Surrogate-model predictions

Calculations on a cubic ScPd3(111)/cubic Ta(110) junction with ML-r2SCAN+rVV10 yield a work of separation of 4.3 J/m².
Calculations on an orthorhombic TaB(010)/tetragonal CrO2(101) junction with ML-r2SCAN+rVV10 yield a work of separation of 4.3 J/m².
Calculations on a cubic AlAs(111)A/trigonal CaMg2Bi2(0001) junction with ML-r2SCAN+rVV10 yield a work of separation of 1.1 J/m².
Calculations on a hexagonal BaAgSb(11-20)/orthorhombic CaBr2(110) junction with ML-r2SCAN+rVV10 yield a work of separation of 0.4 J/m².
With ML-r2SCAN+rVV10, we obtain for Pm-3m LaMg(110) on I4/mmm NbGa3(001) a work of separation of 2.4 J/m².
With ML-r2SCAN+rVV10, we obtain for Cu3Au(111) on rhombohedral perovskite-type LaAlO3(11−20) (remark: this method failed a lab check: a work of adhesion's change between two substrates) a work of separation of 1.1 J/m².
With ML-r2SCAN+rVV10, we obtain for a tetragonal Gd2BiO2(103)/tetragonal Hf3Te2(001) junction a work of separation of 0.5 J/m².
With ML-r2SCAN+rVV10, we obtain for P4/nmm InBi(001) on Fm-3m NbC(100) a work of separation of 0.8 J/m².